Surrogate-model predictions

| Formula | Case | Functional | Remark | Result |
|---|---|---|---|---|
| α-Al2O3 | Si at a site normally held by Al and Be occupying one Al site side by side | surrogate HSE06 | shallow levels aren't counted | thermodynamic 0/-2 level above the valence band 7.36 eV |
| 4H-SiC | nearest-neighbour configuration of one N atom in an interstitial position and the B-on-C substitution | ML-predicted HSE06 | - | binding energy (positive if they attract) (B_C(-1) + N_i(0) → B_C–N_i(-1)) 0.47 eV |